Machine-learning estimates, not calculations

Task: estimate the surrogate r²SCAN+rVV10 result for Fm-3m Al(110) on P6/mmm NbAu2(11-20).
Answer: work of separation per unit area 2.95 J/m²

Q: What does surrogate r²SCAN+rVV10 give for Mo(110)/Ta-ended TaB2(0001) (remark: this method has passed no lab check, and failed one on pairs that react)?
A: The interface separation energy is 5.61 J/m².

Task: estimate the surrogate r²SCAN+rVV10 result for L21 Co2FeAl(111) deposited on cubic SrMg(100).
Answer: work of separation per unit area 2.88 J/m²

Q: What does surrogate r²SCAN+rVV10 give for Fd-3m Si(111) on F-43m AlP(111)B?
A: The work of separation per unit area is 2.05 J/m².

Q: What does surrogate r²SCAN+rVV10 give for cubic Ir(100) deposited on orthorhombic SiSe2(010) (remark: this method failed a lab check: work of separation)?
A: The work of separation per unit area is 2.39 J/m².

Task: estimate the surrogate r²SCAN+rVV10 result for orthorhombic CaAg(001) deposited on tetragonal AgAlS2(101) (remark: this method failed a lab check: work of separation).
Answer: work of separation per unit area 1.62 J/m²

Task: estimate the surrogate r²SCAN+rVV10 result for hexagonal Ru2B3(10-10) deposited on monoclinic SrBi2O4(100) (remark: this method failed a lab check: work of separation).
Answer: work of separation per unit area 0.72 J/m²

Q: What does surrogate r²SCAN+rVV10 give for hexagonal Ru(10-10) deposited on hexagonal Ta2AlC(0001)?
A: The work of separation per unit area is 6.43 J/m².

Q: What does surrogate r²SCAN+rVV10 give for L10 MnPt(110) deposited on anti-ThCr2Si2-type Gd2BiO2(101)?
A: The work of separation per unit area is 2 J/m².

Task: estimate the surrogate r²SCAN+rVV10 result for P-6m2 WC(10-10) on P-421m BaS3(100) (remark: this method failed a lab check: work of separation).
Answer: work of separation per unit area 1.19 J/m²

Q: What does surrogate r²SCAN+rVV10 give for hexagonal Ti(10-10) deposited on orthorhombic YGe3(010)?
A: The work of separation per unit area is 4.18 J/m².

Task: estimate the surrogate r²SCAN+rVV10 result for cubic HoTe(100) deposited on tetragonal CdSiAs2(101) (remark: this method failed a lab check: work of separation).
Answer: work of separation per unit area 0.74 J/m²

Q: What does surrogate r²SCAN+rVV10 give for Au(001)/HfGeO4(112) (remark: this method failed a lab check: a work of adhesion's change between two substrates)?
A: The interface separation energy is 1.04 J/m².

Task: estimate the surrogate r²SCAN+rVV10 result for hexagonal Ti2AlC(0001) deposited on marcasite-type NiSb2(101).
Answer: work of separation per unit area 3.22 J/m²

Q: What does surrogate r²SCAN+rVV10 give for tetragonal Sn(100) deposited on rock-salt NaI(110) (remark: this method failed a lab check: work of separation)?
A: The work of separation per unit area is 0.29 J/m².

Q: What does surrogate r²SCAN+rVV10 give for orthorhombic MgTe2O5(110) deposited on tetragonal Cu2HgSiTe4(001)?
A: The work of separation per unit area is 0.43 J/m².

Q: What does surrogate r²SCAN+rVV10 give for tetragonal Mn2Au(001) deposited on cubic ZrRh3(110)?
A: The work of separation per unit area is 4.26 J/m².

Task: estimate the surrogate r²SCAN+rVV10 result for Li(110) on KMgF3(110) (cubic perovskite structure) (remark: this method failed a lab check: a work of adhesion's change between two substrates).
Answer: interface separation energy 0.73 J/m²

Q: What does surrogate r²SCAN+rVV10 give for Y(0001)/YF3(111) (remark: this method failed a lab check: a work of adhesion's change between two substrates)?
A: The interface separation energy is 1.21 J/m².

Task: estimate the surrogate r²SCAN+rVV10 result for cubic TmAu(100) deposited on monoclinic LaVO4(001) (remark: this method failed a lab check: work of separation).
Answer: work of separation per unit area 2.14 J/m²

Q: What does surrogate r²SCAN+rVV10 give for Pd(001)/TaN-ended ε-TaN-structured TaN(0001) (remark: this method has passed no lab check, and failed one on pairs that react)?
A: The interface separation energy is 2.65 J/m².

Q: What does surrogate r²SCAN+rVV10 give for trigonal SiO2(10-10) deposited on perovskite LaRhO3(110)?
A: The work of separation per unit area is 2.59 J/m².

Task: estimate the surrogate r²SCAN+rVV10 result for hexagonal Sm(0001) deposited on trigonal ZrS2(0001) (remark: this method failed a lab check: work of separation).
Answer: work of separation per unit area 2.9 J/m²

Q: What does surrogate r²SCAN+rVV10 give for I-4 ZnAl2Se4(100) on I-42d CaGeN2(001)?
A: The work of separation per unit area is 1.48 J/m².

Task: estimate the surrogate r²SCAN+rVV10 result for P4/mmm FePt(101) on P42/mnm RuO2(110).
Answer: work of separation per unit area 1.67 J/m²

Task: estimate the surrogate r²SCAN+rVV10 result for orthorhombic Cu3Sn(100) deposited on orthorhombic KNbO3(010) (remark: this method failed a lab check: work of separation).
Answer: work of separation per unit area 0.77 J/m²

Q: What does surrogate r²SCAN+rVV10 give for cubic HfN(100) deposited on NaCl-type ThGe(100)?
A: The work of separation per unit area is 1.63 J/m².

Task: estimate the surrogate r²SCAN+rVV10 result for rutile IrO2(101) deposited on rhombohedral LiRhO2(0001) (remark: this method failed a lab check: work of separation).
Answer: work of separation per unit area 1.05 J/m²

Task: estimate the surrogate r²SCAN+rVV10 result for monoclinic Ni5Ge3(100) deposited on tetragonal Ti2N(110).
Answer: work of separation per unit area 4.96 J/m²

Task: estimate the surrogate r²SCAN+rVV10 result for R-3c Al2O3(0001) on P-3m1 Nd2O2S(0001).
Answer: work of separation per unit area 1.9 J/m²

Task: estimate the surrogate r²SCAN+rVV10 result for rock-salt NdTe(100) deposited on cubic GaN(100) (remark: this method failed a lab check: work of separation).
Answer: work of separation per unit area 2.75 J/m²

Q: What does surrogate r²SCAN+rVV10 give for trigonal Hf2N2S(01-11) deposited on monoclinic SrGa4O7(100)?
A: The work of separation per unit area is 1.56 J/m².